# Predictions of a model fitted to DFT (not simulated directly)

Ta₃B₄ on InGaP₂ (001) was studied in ML-r²SCAN with HSE06 band edges (remark: this method failed a lab check), where its n-type Schottky barrier height equals 0.84 eV.